Machine-learning estimates, not calculations

{"formula": "monoclinic HfO2", "sg": "P21/c", "case": "N on O's site next to Si on O's site", "xc": "ML-HSE", "pair binding energy (> 0 is attractive) for Fermi level at the host's own trapped hole's level [eV]": -3.72}